# Surrogate-model predictions

When a-TiZnO$_3$ on a 4H-SiC substrate is calculated with ML-r2SCAN with hybrid band edges (remark: a learned potential made the glass; this method failed a lab check), the electron barrier is -0.15 eV.
We ran ML-r2SCAN meta-GGA on a neutral Ni vacancy in Fe2Ni8Cu in C2/m (Ni-rich) and found that its formation energy is 1.51 eV.
When a Rb vacancy defect in rubidium cerium yttrium sulfide (Rb$_2$CeY$_2$S$_6$) in #12 is calculated with ML-HSE06 hybrid DFT (remark: further charges may be stable), the transition level above valence band (0/-1) is 0.41 eV.
We ran ML-r2SCAN meta-GGA on amorphous SiO2/HfO2 with an oxide layer of 50% Al and 50% Ta (remark: a learned potential made the glass; this method failed a lab check; the HfO2 is largely crystalline) and found that its threshold shift is 0.065 V.
We ran ML-HSE06 hybrid DFT on the Ba-Mg-Sn compound BaMgSn$_3$ in #107 and found that its estimated band gap is 0.00 eV.
When a neutral La vacancy defect in La-Ni-Ag compound LaNiAg in #62 (μ_La at the La-rich limit) is calculated with ML-r2SCAN meta-GGA, the formation energy is 2.95 eV.
We ran ML-r2SCAN meta-GGA on the (11$\bar{2}$0) surface of ordered Mg$_{0.5}$Hg$_{0.5}$S in #156 and found that its surface energy is 0.39 J/m2.
We ran ML-r2SCAN+rVV10 with HSE06 band edges on Au(001) on NaF(110) (rock salt structure) and found that its electron barrier is 4.48 eV.
We ran ML-r2SCAN+rVV10 on the (11$\bar{2}$0) surface of Li$_7$Mg$_7$Zr$_2$Mn$_2$O$_{18}$ in #160 and found that its surface energy is 1.53 J/m2.
When the (010) surface of La-Co-Mn compound La$_2$Co$_4$Mn$_3$ in #64 is calculated with ML-r2SCAN meta-GGA, the work function is 2.89 eV.
We ran ML-HSE06 with spin-orbit coupling where it matters, averaged at 300 K, over all directions on strontium gallium nitride (Sr$_3$Ga$_2$N$_4$) in #15 and found that its mean hole mass in HSE06 is 0.99 mₑ.
When amorphous SiAsSe (atomic ratio Si:As:Se = 26:10:64) is calculated with ML-r2SCAN+D3 (remark: a learned potential made the glass), the formation energy is -0.32 eV/atom.
When Ra$_3$La$_2$Nb$_2$IrO$_{14}$ in #127 is calculated with ML-r2SCANh (remark: without LO-TO splitting), the highest zone-center phonon frequency is 840 cm-1.
When a Ra interstitial in Ra$_2$CaSeO$_6$ in #225 (defect formation energy minimized over growth conditions) is calculated with ML-r2SCAN with HSE06 band edges (remark: further charges may be stable), the formation energy with Fermi level in mid gap is 7.66 eV.
When the SiGe (62.5% Ge)/SiGe (50% Ge) interface, (110) orientation, at the in-plane lattice constant of Si$_{0.75}$Ge$_{0.25}$ is calculated with ML-HSE06 + SOC (remark: this method failed a lab check), the hole barrier from the first layer into the second is 0.14 eV.
When melt-quenched amorphous Si0.77Ta0.16Zn0.07O2.01 is calculated with ML-r2SCAN meta-GGA (remark: a learned potential made the glass), the static dielectric constant is 5.43.